amorphous Zn43Ga31Si26 oxide by ML-r²SCAN (remark: a learned potential made the glass) -> total dielectric constant (electronic + ionic) 9.4
Al2WN4 (Cmmm), (010) surface by ML-r²SCAN -> WF 5.04 eV